{"formula": "ScZnCsS₃", "sg": "Cmcm, orthorhombic", "xc": "ML-r2SCAN+rVV10", "remark": "without LO-TO splitting", "highest zone-center phonon [cm⁻¹]": 360}